Surrogate-model predictions

We ran ML-predicted r2SCAN+rVV10 on a film of In(001) (I4/mmm) on Ag(110) (Fm3̄m) and found that its ideal work of separation (W_sep) is 1.74 J/m².